Machine-learning estimates, not calculations

ML-estimated r2SCAN+rVV10 gives a film of tetragonal Mo₃B₂ (100) on orthorhombic Ag₂BaSnS₄ (001) (remark: this method failed a lab check: work of separation) a work of separation of 2.3 J/m^2.
ML-estimated r2SCAN+rVV10 predicts that Pm-3m PrMg(110) on Fm-3m LaMg3(110) has a work of separation of 1.8 J/m^2.
ML-estimated r2SCAN+rVV10 gives a film of rhombohedral PtCoO₂ (0001) on cubic CoCr₂O₄ (111) (remark: this method failed a lab check: work of separation) a work of separation of 2.3 J/m^2.
ML-estimated r2SCAN+rVV10 predicts that a film of monoclinic Nb₂Se₃ (10-1) on cubic Mo₃Ge (110) has a work of separation of 2.3 J/m^2.
ML-estimated r2SCAN+rVV10 predicts that Fd-3m ScNi2(110) on I41md NbP(001) has a work of separation of 4.6 J/m^2.
ML-estimated r2SCAN+rVV10 predicts that the Ni (001)/YAlO₃ (100) (orthorhombic perovskite structure) interface (remark: this method failed a lab check: a work of adhesion's change between two substrates) has a work of separation of 1.8 J/m^2.
ML-estimated r2SCAN+rVV10 gives a film of tetragonal In (001) on orthorhombic CaMnO₃ (010) (remark: this method failed a lab check: work of separation) a work of separation of 1.6 J/m^2.
ML-estimated r2SCAN+rVV10 gives a film of cubic AuZn (100) on cubic MgAl₂O₄ (110) (remark: this method failed a lab check: work of separation) a work of separation of 1.2 J/m^2.
ML-estimated r2SCAN+rVV10 predicts that a film of hexagonal Cr₂AlC (0001) on rhombohedral InF₃ (0001) (remark: this method failed a lab check: work of separation) has a work of separation of 2.5 J/m^2.
ML-estimated r2SCAN+rVV10 gives Fm-3m ZrC(100) on I4/mmm Ba2SnO4(001) (remark: this method failed a lab check: work of separation) a work of separation of 0.6 J/m^2.
ML-estimated r2SCAN+rVV10 gives a film of cubic SrZrO₃ (110) on orthorhombic FeSe₂ (101) a work of separation of 0.7 J/m^2.
ML-estimated r2SCAN+rVV10 gives a film of rhombohedral KYS₂ (0001) on monoclinic PrNbO₄ (22-1) a work of separation of 0.3 J/m^2.